Estimated by a model fitted to DFT

compound & space group & system & method & remark & result \\
\hline
wurtzite ZnO & P63mc & interstitial N beside an In atom occupying a Zn site & ML-predicted HSE06 & shallow levels aren't counted & +2/+1 level relative to the VBM 0.41 eV \\
monoclinic ZrO2 & - & complex of cadmium substituting for zirconium and tellurium on the oxygen site & ML-estimated HSE06 & - & energy lowering upon pairing, Cd_Zr(0) + Te_O(+6) → Cd_Zr–Te_O(+6) 2.29 eV \\
bixbyite Sc2O3 & - & one Ta atom in place of a host Sc atom immediately neighbouring the Si_Sc substitutional defect & ML-predicted HSE06 & shallow levels aren't counted & ε(+1/0) above the valence band maximum 4.86 eV \\
theta-Al2O3 & - & 1NN complex of a single N interstitial with substitutional S on the O site & ML-predicted HSE06 & - & reaction energy gain for S_O(0) + N_i(0) → S_O–N_i(0) 0.19 eV \\
C & Fd-3m & K migration by the vacancy mechanism, diamond-cubic, on C's site, paired with a vacancy of C, charge -2 & surrogate r2SCAN & - & rate-limiting migration barrier 8.37 eV \\
zinc-blende GaP & - & Mg_Ga-Na_i complex & ML-predicted HSE06 & - & fixed-charge binding energy (q = 0) 0.48 eV \\
monoclinic HfO2 & - & Na_Hf-Ti_Hf pair & surrogate HSE06 & shallow levels aren't counted & 0/-1 level, VBM-referenced 0.82 eV \\
β-Si3N4 & P63/m & Al_Si substitutional defect in the first coordination shell of Al at a site normally held by Si & ML-HSE06 & - & binding energy at E_F = the valence band's top 0.33 eV \\
wurtzite GaN & - & Fe on Ga's site next to Hf on Ga's site & ML-HSE06 & - & complex binding energy, Fe_Ga(0) + Hf_Ga(+1) → Fe_Ga–Hf_Ga(+1) 0.09 eV \\
CoSi2 & Fm-3m & As(Co) diffusing via V(Co), fluorite-type & surrogate r2SCAN & - & rate-limiting migration barrier 2.84 eV \\
zircon-type HfSiO4 & - & complex of the Te_O substitutional defect and Si at a site normally held by O at nearest-neighbour separation & ML-estimated HSE06 & - & complex binding energy for total charge -2 1.14 eV \\
Ge & - & interstitial Sb atoms [+1], diamond-cubic & estimated r2SCAN & - & energy barrier for diffusion (excluding formation) 0.78 eV \\
hexagonal La2O3 & - & first-neighbour pair formed by a single Ag atom replacing La and Be occupying one La site & estimated HSE06 & - & stabilization energy of the pair in Ag_La(0) + Be_La(-1) → Ag_La–Be_La(-1) 0.73 eV \\
cubic Y2O3 & - & Fe occupying one Y site adjacent to Mo occupying one Y site & estimated HSE06 & shallow levels aren't counted & transition level for +1/0 relative to the VBM 2.86 eV \\
MgO & Fm-3m & Sr migration by the interstitial mechanism, rock-salt, charge +2 & ML-estimated HSE06 & - & hopping barrier for long-range diffusion 1.76 eV \\
zinc-blende SiGe & F-43m & Ga at a site normally held by Si in the first coordination shell of Se on the Ge sublattice, an ordered alloy & ML-predicted HSE06 & - & equilibrium binding energy at mid-gap 1.13 eV \\
bixbyite In2O3 & - & Be_In-N_O pair & ML-HSE06 & shallow levels aren't counted & thermodynamic charge transition level (+3/+2) from the valence band 1.22 eV \\
InGaZnO4 & P2/m & Be interstitial beside a Lu atom occupying a Zn site, an ordered alloy & surrogate HSE06 & - & pair binding energy at total charge +3 -0.65 eV \\
diamond cubic Si & Fd-3m & Pd_Si-V_Si pair & ML-estimated HSE06 & - & binding energy, neutral complex from neutral partners 2.36 eV \\
zinc-blende AlAs & - & B_int in the +3 charge state & ML-estimated r2SCAN & - & migration barrier 1.16 eV \\
wurtzite BeO & - & S_O-H_i pair & ML-estimated HSE06 & shallow levels aren't counted & distance of the +1/-1 level below the conduction band 3.9 eV \\
zinc-blende GaAs & - & Pd interstitial with charge +2 & surrogate HSE06 & - & migration barrier 0.71 eV \\
rhombohedral perovskite LaAlO3 & - & 1NN complex of one Ti atom in place of a host Al atom with B at a site normally held by La & estimated HSE06 & - & neutral-state association energy 0.49 eV \\
sinoite (Si2N2O) & - & single F atom replacing O as a nearest neighbour of one Mn atom in an interstitial position & ML-predicted HSE06 & shallow levels aren't counted & E(+1/0) − E_VBM 3.14 eV \\
monoclinic Ga2O3 & - & Mo_Ga-Zn_Ga complex & ML-predicted HSE06 & - & energy lowering upon pairing, Mo_Ga(+2) + Zn_Ga(-1) → Mo_Ga–Zn_Ga(+1) 0.92 eV \\
zinc-blende BAs & - & complex of substitutional As on the B sublattice and a Ga_B substitution & ML-predicted HSE06 & - & neutral binding energy 0.05 eV \\
α-quartz SiO2 & P3221 & nearest-neighbour configuration of the Fe_i defect and substitutional Zn on the Si site & ML-predicted HSE06 & - & binding energy (positive if they attract) (Fermi level at mid-gap) 3.02 eV \\
rutile SnO2 & - & N at a site normally held by O next to the C-on-O substitution & ML-estimated HSE06 & shallow levels aren't counted & E(+3/+1) − E_VBM 2.19 eV \\
4H-SiC & - & Cl-on-C substitution and the K_i defect side by side & ML-predicted HSE06 & shallow levels aren't counted & thermodynamic charge transition level (+4/+3) from the valence band 1.17 eV \\
2H-WS2 & P63/mmc & substitutional boron on the tungsten sublattice paired with silicon on the sulfur site & ML-estimated HSE06 & - & equilibrium binding energy at mid-gap 0.83 eV \\
cubic BN & - & Ge on B's site next to Mg on B's site & estimated HSE06 & - & binding energy (positive if they attract) (between neutral defects) 5.65 eV \\
anatase TiO2 & I41/amd & nearest-neighbour pair of As on the O sublattice and substitutional Ga on the Ti site & ML-estimated HSE06 & - & binding energy (positive if they attract) (As_O(+2) + Ga_Ti(-1) → As_O–Ga_Ti(+1)) 0.9 eV \\